Approximate values from a learned model for real and hypothetical materials (not calculations)

a-Al2O3–SiO2–Y2O3 (26.1 mol% Al2O3, 50.7 mol% SiO2, 23.1 mol% Y2O3) / ML-r2SCAN (remark: a learned potential made the glass) / static dielectric constant 9.6